Estimated by a model fitted to DFT

At the estimated DFT-HSE06 level, a complex of Ti-site Cu and Ti-site Fe in antiferrodistortive SrTiO3 shows an E_bind (> 0 is attractive) for Cu_Ti^{0} + Fe_Ti^{1+} -> (Cu_Ti-Fe_Ti)^{1+} of 0.3 eV.
At the ML-estimated DFT-HSE06 level, La on Zr's site next to Si on O's site in monoclinic ZrO2 [P21/c] shows an E_bind (> 0 is attractive) for La_Zr^{1-} + Si_O^{4+} -> (La_Zr-Si_O)^{3+} of 1.42 eV.
At the ML-predicted DFT-HSE06 level, a complex of In-site Si and a Ni interstitial defect in bixbyite In2O3 shows an E_bind (> 0 is attractive) for neutral pair from neutral constituents of 0.65 eV.
According to ML-DFT-HSE06, F on O's site next to Na on Ga's site in β-Ga2O3 [C2/m] has an E_bind (> 0 is attractive) for neutral pair from neutral constituents of 4.35 eV.